Task: estimate the ML-HSE06 result for Ra2GaUO6 [Fm-3m].
Answer: estimated electronic band gap 4.05 eV

Q: What does ML-r²SCAN with hybrid band edges give for an amorphous Al$_{0.7}$La$_{0.3}$O$_{1.5}$/4H-SiC stack (remark: a learned potential made the glass; this method failed a lab check)?
A: The ΔE$_{c}$ (barrier for electrons) is 1.01 eV.

Q: What does ML-r2SCAN give for the Os/AlAs(001) metal-semiconductor junction?
A: The interface energy E$_{int}$ is 1.99 J/m^2.

Task: estimate the ML-r2SCAN result for amorphous Al$_{23}$Hf$_{8.9}$Si$_{8.5}$O$_{40.6}$N$_{19.1}$ (remark: a learned potential made the glass).
Answer: ε$_{s}$ 11.1